According to ML-RPBE, the (102) surface of CuCoIrO6 (P-1) has a RPBE adsorption energy of OH of 1.10 eV.
At the ML-RPBE level, a (101)-oriented surface of Ag₂Mg₉Ba₃ (Immm) shows an energy of hydrogen adsorption with the revised Perdew–Burke–Ernzerhof (RPBE) functional of -0.38 eV.